Estimates, from a fitted model

# ML-estimated highest phonon frequency [THz]
Ba2ZrI8 = 5.4
HfSi2GeSe8 = 14
BaHoFe2As3 = 8.0
SrTi2FeO6 = 24
Mg2As0.89P1.11O7 = 36
Hf0.0097Zr0.9604Si0.9709Ge0.05P0.0073O4 = 30
CsFe(SeO4)2 = 29
ZnSr2C2O7 = 44
Pd0.3Cu0.7Sr0.94O2 = 18
BaHfV2S8 = 15
Zn5Ag8P6 = 9.9
SiWO4 = 30
Pr2HgSe4 = 6.5
MoO6SeSr = 29
Rb2NaSc0.99V0.01F6 = 15
LiAl(WS4)2 = 17